Estimates only: a machine-learned model predicted what each named method would give, and no value below is a calculation or measurement. Some random noise has been added.

Surrogate HSE06 puts the neutral binding energy (referenced to the two isolated neutral defects, positive if pairing is favoured) for the Sc_i defect next to the Zn-on-Si substitution in silicon at 2.3 eV.
For the nearest-neighbour configuration of a single Pt atom replacing Ge and Fe at an interstitial site in SiGe, ordered as zinc blende (the real alloy is random), the surrogate HSE06 binding energy (drop in energy from two distant neutral defects to one neutral pair) is 1.77 eV.
Based on surrogate HSE06, the neutral binding energy (referenced to the two isolated neutral defects, positive if pairing is favoured) for the 1NN complex of the Au interstitial with a single C interstitial in SiGe (F-43m) is estimated at 1.4 eV.
In the case of Ba substituting for Ge paired with the S-on-Ge substitution at nearest-neighbour distance in SiGe, ordered as zinc blende (the real alloy is random), the neutral-pair binding energy from surrogate HSE06 is about 2.50 eV.
Surrogate HSE06 incremental interstitial binding energy for the complex formed when the Ru_i defect joins a cluster of two C substituted next to a vacancy in silicon (remark: all defects neutral): 3.73 eV.
Within surrogate HSE06, the binding energy for SiGe (F-43m) with Co at an interstitial site sitting right next to vanadium at a site normally held by Ge (remark: all defects neutral) comes to 1.0 eV.
Going by surrogate HSE06, the neutral-state binding energy for the F interstitial and Mg occupying one Ge site side by side in SiGe (F-43m) should be 1.7 eV.
Evaluating the binding energy for the nearest-neighbour configuration of one Pd atom in an interstitial position and the Hf interstitial in Si (remark: all defects neutral) with surrogate HSE06 gives 0.8 eV.
The short answer is that the surrogate HSE06 sequential binding energy (energy with which the preformed neutral cluster holds one further neutral interstitial) for one Fe atom in an interstitial position held at a dopant-vacancy complex of composition In4V in silicon is 1.7 eV.
